# Learned estimates of DFT results for known or invented materials

| formula | functional | estimated bandgap of ZnS0.3125Te0.6875 [eV] |
|---|---|---|
| ZnS0.3125Te0.6875/Al0.1875Ga0.8125As0.5P0.5 on Ge(110) | ML-HSE06 + SOC | 1.7 |